Surrogate-model predictions

compound, method, remark, result
CuInS2(110) (I-42d)/Sr2B2O5(001) (P21/c) junction, estimated r2SCAN+rVV10, -, work per unit area to separate the interface into two free surfaces 1 J/m2
Pt3Si(110) (C2/m)/Ag2F(01-11) (P-3m1) junction, estimated r2SCAN+rVV10, -, work per unit area to separate the interface into two free surfaces 2 J/m2
I-42m Cu2CdGeSe4(001) on I-42d MgGeAs2(100), estimated r2SCAN+rVV10, -, work per unit area to separate the interface into two free surfaces 1.1 J/m2
CaNb2O4(100) (Pbcm)/ZnSe(110) (F-43m) junction, estimated r2SCAN+rVV10, -, work per unit area to separate the interface into two free surfaces 0.8 J/m2
CoPt(101) (P4/mmm)/FePd(001) (P4/mmm) junction, estimated r2SCAN+rVV10, -, work per unit area to separate the interface into two free surfaces 4.7 J/m2
PdGe(011) (Pnma)/YTaO4(010) (P2/c) junction, estimated r2SCAN+rVV10, this method failed a lab check: work of separation, work per unit area to separate the interface into two free surfaces 0.5 J/m2
Na(110) (Im-3m)/BaHfN2(001) (P4/nmm) junction, estimated r2SCAN+rVV10, this method failed a lab check: work of separation, work per unit area to separate the interface into two free surfaces 0.4 J/m2
film of Al(001) on VC(110) (rock salt structure), estimated r2SCAN+rVV10, "this method has passed no lab check, and failed one on pairs that react", reversible work per unit area to separate the interface into two free surfaces 3.7 J/m2
Pt2Si(101) (I4/mmm)/W(111) (Pm-3n) junction, estimated r2SCAN+rVV10, -, work per unit area to separate the interface into two free surfaces 5 J/m2
LiPd(0001) (P-6m2)/AlF3(10-11) (R-3c) junction, estimated r2SCAN+rVV10, this method failed a lab check: work of separation, work per unit area to separate the interface into two free surfaces 2 J/m2
CoCr2O4(100) (Fd-3m)/BaTe3(001) (P-421m) junction, estimated r2SCAN+rVV10, -, work per unit area to separate the interface into two free surfaces 1.3 J/m2
P63/mmc MoSe2(0001) on P-4m2 AlGaAs2(001) [zincblende (100)], estimated r2SCAN+rVV10, -, work per unit area to separate the interface into two free surfaces 0.3 J/m2